{"formula": "RbDy2Ag3Te5", "sg": "Cmcm", "case": "Te vacancy, in the growth that favours it most", "xc": "ML-r2SCAN+rVV10 with HSE06 band edges", "remark": "further charges may be stable", "defect formation enthalpy with the Fermi energy at midgap [eV]": 2.19}